Estimates from a network trained on simulations for real and hypothetical materials (not calculations):

Q: What does ML-r2SCAN+rVV10 give for Ir(111) on TaN-ended Ta2N(−12−11) (ε-Fe2N structure) (remark: this method failed a lab check)?
A: The work of separation is 5.29 J/m².